Estimated by a model fitted to DFT

ML-predicted r²SCAN+rVV10 run on I-42d CuGaS2(101) on P42/mnm SnO2(100) finished: work of separation = 1.11 J/m²
ML-predicted r²SCAN+rVV10 run on Cmcm CrB(021) deposited on Fm-3m Ni(100) finished: work of separation = 6.05 J/m²
ML-predicted r²SCAN+rVV10 run on Fm-3m ScB₁₂(100) deposited on I4₁/a CaWO₄(001) (remark: this method failed a lab check: work of separation) finished: work of separation = 1.39 J/m²
ML-predicted r²SCAN+rVV10 run on Pm-3m TmMg(110) deposited on Pm-3m Ba₃SnO(110) finished: work of separation = 0.96 J/m²
ML-predicted r²SCAN+rVV10 run on P6/mmm ScB₂(11-20) deposited on I4/mmm In(101) finished: work of separation = 2.07 J/m²
ML-predicted r²SCAN+rVV10 run on Pm-3m SrMnO₃(110) deposited on F-43m GaP(110) finished: work of separation = 1.33 J/m²
ML-predicted r²SCAN+rVV10 run on Cu(001) on BiOCl(001) (matlockite structure) (remark: this method failed a lab check: a work of adhesion's change between two substrates) finished: work of separation = 0.56 J/m²
ML-predicted r²SCAN+rVV10 run on P4₂/mnm CoGa₃(100) deposited on P2₁3 CoSi(110) finished: work of separation = 2.97 J/m²
ML-predicted r²SCAN+rVV10 run on Im-3m Ta(110) deposited on Pmmn Ag₃Sn(021) finished: work of separation = 2.9 J/m²
ML-predicted r²SCAN+rVV10 run on Fm-3m Cu(111) on R-3m RbTbSe2(10-14) (remark: this method failed a lab check: work of separation) finished: work of separation = 0.87 J/m²
ML-predicted r²SCAN+rVV10 run on Pm-3m FeCo(110) deposited on Pm-3m ZrIr₃(110) finished: work of separation = 5.02 J/m²
ML-predicted r²SCAN+rVV10 run on Fd-3m YPt₂(111) deposited on Pm-3m YbPd(111) finished: work of separation = 3.06 J/m²